Approximate values from a learned model for real and hypothetical materials.

compound & symmetry & system & method & remark & result \\
\hline
TiSnO4 & Cmmm & Al on Ti's site & an ML model of the study of a defect (r²SCAN, against HSE06's band edges) & further charges may be stable & defect formation energy at mid-gap under the most favorable growth conditions 0.6 eV \\
Mn$_{3}$(AsO$_{4}$)$_{4}$ & P2$_{1}$/c & - & ML-r²SCAN+U & - & hole mass 11 m0 \\
Ni$_{15}$O$_{14}$ & C2/m & - & ML-DFT-r2SCAN & - & ΔH$_{f}$ -1.1 eV/atom \\
Al2Zn & I4/mcm & (101) surface & ML-DFT-r2SCAN & - & workfunction 4.2 eV \\
Sr$_{2}$Ag$_{2}$SnSi & P3m1 & - & ML-DFT-HSE06 & - & estimated band gap 0.0 eV \\
Zr$_{15}$CO$_{32}$ & P1 & - & ML-DFT-r2SCAN & - & electronic dielectric permittivity ε$_{el}$ (r2SCAN meta-GGA) 4.8 \\
Sc2InAuN4 & Pmc21 & - & ML-DFT-r2SCAN & - & estimated band gap 0.6 eV \\
BiMg$_{3}$O$_{5}$ & Pnnm & - & ML-r²SCAN+rVV10 & - & ΔH$_{f}$ -2.3 eV/atom \\
Li2ZnS2 & P3m1 & - & ML-r²SCAN+rVV10 & - & average LTC at 300 K excluding isotope scattering, from r2SCAN Boltzmann transport calculations 5 W/mK \\
MgGa$_{2}$O$_{4}$ (001) (spinel type)–Be (0001) interface & - & - & ML-r²SCAN+rVV10 with HSE06 band edges & - & n-type barrier height 1.7 eV \\
InAsO4 & I41/a & - & ML-DFT-r2SCAN & - & ion-clamped dielectric constant 4.1 \\
InGaP$_{2}$ & R3m & Si substitutional on Ga & ML-DFT-HSE06 & further charges may be stable & (1+/0) CTL above the VBM 1.5 eV \\